ML-r2SCAN meta-GGA gives tetragonal Au$_{4}$GeZn$_{5}$ [P4/mmm, tetragonal] a width of hyperbolic range of 0.000 eV.
ML-r²SCAN+U shifted to the HSE06 gap gives monoclinic LaGa$_{2}$Sb$_{2}$MoO$_{9}$ [P2/m, monoclinic] a direct absorption at 589 nm of 0.1 per μm.
ML-r2SCAN meta-GGA gives orthorhombic Y-Mg-Ti-Pd compound Y$_{2}$Mg$_{5}$Ti$_{5}$Pd$_{4}$ [Cmmm, orthorhombic] an interband ε2 (2 eV) of 19.0.
ML-r2SCAN meta-GGA predicts that orthorhombic thorium tin oxide (ThSn$_{2}$O$_{6}$) [Pca2$_{1}$, orthorhombic] has a vibrational free energy (100 K) of 63.5 meV/atom.
ML-r²SCAN+U gives monoclinic lanthanum cobalt indium oxide (La$_{2}$CoInO$_{6}$) [P2$_{1}$/c, monoclinic] an elastic constant (C66) of 80.5 GPa.
ML-r2SCAN meta-GGA gives tetragonal Y-Ru-Cu compound Y$_{5}$Ru$_{4}$Cu [P4/mmm, tetragonal] an elastic constant (C33) of 179 GPa.
ML-r²SCAN with HSE06 band edges predicts that a Zn antisite on the Mo site in tetragonal calcium zinc molybdenum oxide (Ca$_{2}$ZnMoO$_{6}$) [I4/m, tetragonal] (in the growth limit that most favours this defect) (remark: further charges may be stable) has a formation energy with Fermi level at valence band top (charge -1) of 6.58 eV.
ML-r2SCAN meta-GGA gives the dysprosium copper silicide DyCu2Si2 [P-3m1] a density of 7.20 g/cm³.
ML-r2SCAN meta-GGA predicts that Ti2ZrN3 [Immm] has an interband ε2 (2 eV) of 1.79.
ML-HSE06 hybrid DFT gives triclinic sodium molybdenum oxide (Na$_{4}$MoO$_{5}$) [P$\bar{1}$, triclinic] an electronic polarisability of 11.8 Å³ per formula unit.
ML-r2SCAN meta-GGA gives rhombohedral Y-Mg-Al compound YMg$_{2}$Al$_{9}$ [R$\bar{3}$m, rhombohedral] an interband ε2 (0.5 eV) of 165.
ML-HSE06 hybrid DFT predicts that a Zn self-interstitial in orthorhombic rubidium zinc chloride (Rb$_{2}$ZnCl$_{4}$) [Pnma, orthorhombic] (remark: further charges may be stable) has a transition level below conduction band (+1/0) of 2.77 eV.